## CsNdW2O8 (space group C2/c), temperature: 300
ML-DFT-r2SCAN results
lattice contribution to the thermal conductivity at 300 K (directional average, single isotope per element, r2SCAN + BTE): 2.66 W m-1 K-1

## LiHfAlO4 (space group Cmmm)
ML-DFT-r2SCAN results
lattice contribution to the thermal conductivity at 300 K (directional average, single isotope per element, r2SCAN + BTE): 10.3 W m-1 K-1

## Zn4PNCl2 (space group I-42m)
ML-r2SCAN+rVV10 results
lattice contribution to the thermal conductivity at 300 K (directional average, single isotope per element, r2SCAN + BTE): 2.12 W m-1 K-1

## BaLa2O4 (space group P2/m)
ML-r2SCAN+rVV10 results
lattice contribution to the thermal conductivity at 300 K (directional average, single isotope per element, r2SCAN + BTE): 3.4 W m-1 K-1

## CaCo2Mn4O12 (space group P1), at 300 K
ML-r2SCAN+U results
phonon thermal conductivity of the isotopically pure crystal: 25.5 W m-1 K-1

## Ba4CuSb2AsPbS7 (space group P1), at 300 K
ML-DFT-r2SCAN results
phonon thermal conductivity of the isotopically pure crystal: 0.60 W m-1 K-1

## spinel NiIn2O4, at 300 K
ML-DFT-r2SCAN results
phonon thermal conductivity of the isotopically pure crystal: 21.1 W m-1 K-1

## ErMgAlTe4Pd (space group P63mc), at 300 K
ML-r2SCAN+rVV10 results
phonon thermal conductivity of the isotopically pure crystal: 1.73 W m-1 K-1

## LaBr3 (space group P63/m), at 300 K
ML-r2SCAN+rVV10 results
phonon thermal conductivity of the isotopically pure crystal: 1.82 W m-1 K-1

## Na4CePu3S8 (space group R3)
ML-r2SCAN+rVV10 results
lattice contribution to the thermal conductivity at 300 K (directional average, single isotope per element, r2SCAN + BTE): 2.07 W m-1 K-1

## RbMgGaP2 (space group P2/m), temperature: 300
ML-DFT-r2SCAN results
lattice contribution to the thermal conductivity at 300 K (directional average, single isotope per element, r2SCAN + BTE): 3.7 W m-1 K-1

## Bi2AlCrO6 (space group R3), at 300 K
ML-r2SCAN+U results
phonon thermal conductivity of the isotopically pure crystal: 4.6 W m-1 K-1

## Zn7BeTeSe7 (space group R3m), temperature: 300
ML-DFT-r2SCAN results
lattice contribution to the thermal conductivity at 300 K (directional average, single isotope per element, r2SCAN + BTE): 13.3 W m-1 K-1

## Ag2B2SeO3 (space group C2), at 300 K
ML-DFT-r2SCAN results
phonon thermal conductivity of the isotopically pure crystal: 2.14 W m-1 K-1

## SO3 (space group P-1), at 300 K
ML-DFT-r2SCAN results
phonon thermal conductivity of the isotopically pure crystal: 2.05 W m-1 K-1

## CaZn2O3 (space group Imm2), at 300 K
ML-DFT-r2SCAN results
phonon thermal conductivity of the isotopically pure crystal: 13.0 W m-1 K-1